Surrogate-model predictions

Compound & Theory & Remark & Work of separation [J/m²] \\
\hline
cubic TaN(100) covered by tetragonal Ni$_2$B(211) & ML-r2SCAN+rVV10 & - & 3.49 \\
Fm-3m LaS(100) on Fm-3m Pb(100) & ML-r2SCAN+rVV10 & - & 0.95 \\
hexagonal WC(10$\bar{1}$0) covered by B2 ErMg(100) & ML-r2SCAN+rVV10 & - & 4.01 \\
Pb(111) on Ta$_2$C(01$\bar{1}$2) (anti-CdI2 type) & ML-r2SCAN+rVV10 & this method has passed no lab check, and failed one on pairs that react & 2.3 \\
β-BaO$_2$H$_2$(001) covered by trigonal SrMg$_2$As$_2$(0001) & ML-r2SCAN+rVV10 & - & 1.11 \\
Pt(111) on ZnF$_2$(100) (rutile type) & ML-r2SCAN+rVV10 & this method has passed no lab check, and failed one on pairs that react & 0.5 \\
tetragonal CdSiAs$_2$(110) covered by orthorhombic Ca$_3$VN$_3$(001) & ML-r2SCAN+rVV10 & - & 1.3 \\
corundum-type Mg$_4$Nb$_2$O$_9$(0001) covered by trigonal Sb$_2$Te(0001) & ML-r2SCAN+rVV10 & this method failed a lab check: work of separation & 0.35 \\
stannite Cu$_2$CdGeTe$_4$(103) covered by orthorhombic Sr$_2$Ta$_2$O$_7$(010) & ML-r2SCAN+rVV10 & - & 0.34 \\
tetragonal SnO(001) covered by hexagonal Mo$_2$GaC(0001) & ML-r2SCAN+rVV10 & this method failed a lab check: work of separation & 2.06 \\
cubic BaZrO$_3$(110) covered by orthorhombic FeAl$_3$Si$_2$(001) & ML-r2SCAN+rVV10 & this method failed a lab check: work of separation & 1.53 \\
I4/mmm ZrAl3(101) on Cmcm ZrGe2(021) & ML-r2SCAN+rVV10 & - & 2.73 \\
Fd-3m C(111) on P63/m Sr3GaN3(0001) & ML-r2SCAN+rVV10 & - & 2.4 \\
ε-GaSe(0001) covered by α-Pa(110) & ML-r2SCAN+rVV10 & this method failed a lab check: work of separation & 0.99 \\
Al(001) on BaO-ended BaSnO3(001) (cubic perovskite structure) & ML-r2SCAN+rVV10 & this method failed a lab check: a work of adhesion's change between two substrates & 1.08 \\
hexagonal ZnS(0001)A covered by trigonal ZrSe$_2$(0001) & ML-r2SCAN+rVV10 & - & 0.15 \\